Learned estimates of DFT results for real and hypothetical materials (not first-principles results)

ML-r²SCAN run on Ba6Ca (R-3m) finished: incompressibility = 9.3 GPa
ML-r2SCAN+rVV10 run on rhombohedral intermetallic Y2MgAl (R3m) finished: incompressibility = 53 GPa
ML-r²SCAN run on orthorhombic intermetallic NiBeAl3 (Cmcm) finished: incompressibility = 124 GPa
ML-r2SCAN+U+rVV10 run on orthorhombic zinc nickel palladium oxide (ZnNiPdO4) (Imma) finished: incompressibility = 181 GPa
ML-r2SCAN+rVV10 run on orthorhombic aluminum indium selenide (AlIn2Se4) (Imma) finished: incompressibility = 59 GPa
ML-r²SCAN run on K2Ga2Sb2O7 (P-3m1) finished: incompressibility = 46.3 GPa
ML-r2SCAN+U run on Pr3Cd2In4ReO16 (Pnnm) finished: incompressibility = 146 GPa
ML-r²SCAN run on WNiB2 (Pnma) finished: incompressibility = 319 GPa